ML estimates for materials that may not exist (not calculations).

Formula, Symmetry, Theory, Debye-averaged speed of sound [km/s]
La3AuCo3, C2/m, ML-r2SCAN, 1.66
CdZnSbF, P4/nmm, ML-r2SCAN, 1.69
AsSn2Bi, R3m, ML-r2SCAN+rVV10, 1.67
W3Re4Ir, P-6m2, ML-r2SCAN, 3.37
BaAl2Ge2O8, P-3, ML-r2SCAN, 3.29
V7Ru6B8, P6/m, ML-r2SCAN, 5.26
Fe3Ni4In, P4/mmm, ML-r2SCAN, 3.08
Gd2Ir3Ga9, C2/m, ML-r2SCAN, 2.98
AgMnBiS3, P4322, ML-r2SCAN, 1.90
La2CuIn, P4/mmm, ML-r2SCAN, 1.91
Sc2SnS, R-3m, ML-r2SCAN, 3.21
Y2Mg3Co2, C2/m, ML-r2SCAN, 2.93